These calculated values have been blurred a little, so none is exact.

What does approximate DFT (r2SCAN) give for the segregation free energy at grain boundaries (ΔF_seg) of the B impurity in Co at T = 700 K? about -2.0 eV.
Modelling the Mg_{Si}–O_{i} complex in beta-Si3N4 (remark: Mg_Si–O_i can rearrange into a lower defect) with approximate hybrid DFT (HSE06), one finds that the binding energy of the complex (positive = bound) for Mg_{Si}¹⁻ + O_{i}⁰ -> (Mg_{Si}–O_{i})¹⁻ is 0.8 eV.
Approximate DFT (r2SCAN) predicts the E_seg (relative to bulk GaN) for arsenic occupying the nitrogen site at the boundary between the AlN layer and the underlying GaN(0001) (2.85×10¹⁴/cm²) to be about -0.09 eV.
For the binding energy of the complex (positive = bound) for Be_{B}¹⁻ + C_{N}¹⁻ -> (Be_{B}–C_{N})²⁻ of the Be_{B}–C_{N} complex in zinc-blende BN, approximate PBE0 yields -1.5 eV.
Next is the O_{N}–F_{i} complex in wurtzite GaN (P63mc, No. 186) (remark: O_N–F_i(+2) can rearrange into a lower defect), where approximate DFT (r2SCAN) puts the metastable trap level Et − Ev (2+/1+) at about -0.93 eV.
The approximate r2SCAN+rVV10 with HSE06 band edges CBO (ZnPS3 − phosphorene) for a bilayer with ZnPS3 on top of phosphorene is 0.8 eV.
With the approximate r2SCAN+rVV10 with HSE06 band edges functional, the VBO (SbI3 − CaI2) for a bilayer with CaI2 on top of SbI3 (remark: this method failed a lab check: barrier for holes) works out to 0.49 eV.
For the W_{In}–V_{Zn} complex in monoclinic InGaZnO4 (P2/m, No. 10, ordered alloy) (remark: the host may rearrange around v_Zn(0)), the approximate hybrid DFT (HSE06) binding energy of the complex (positive = bound) for neutral pair from neutral constituents is about 5.06 eV.
We report the approximate r2SCAN+rVV10 with HSE06 band edges CBO (MoSeTe − CdI2) for a bilayer with MoSeTe on top of CdI2 as 0.12 eV.
Here the change in electron barrier height (ΔΦB,n) for P substituting for Si in atomic plane 3 of the interface between amorphous Ti0.50(Si,Ge)0.50 and Si0.5Ge0.5 (site 2, coordinated by 2 Ge and 2 Si, sample 9) is given by approximate r2SCAN (VASP, relaxed) as -0.4 eV.
In this work, the vacancy formation energy (VFE) for migration of the Ge_{Rh}–V_{Rh} pair in fcc Rh (Fm-3m, No. 225) at the approximate DFT (r2SCAN) level is about 1.81 eV.
With exchange and correlation described by approximate DFT (r2SCAN), the trap level Et − Ev (1-/2-) for the Al_{Si}–C_{N} complex in sinoite (Si2N2O) is 2.7 eV.
Modelling HfO2(010) [Pbca] with a CsCl-type HoHg(100) overlayer (remark: this method failed a lab check: a barrier's change between two metals on one substrate; 4f levels left out) with approximate r2SCAN+rVV10 with HSE06 band edges, one finds that the Ec − EF at the interface is about 0.9 eV.
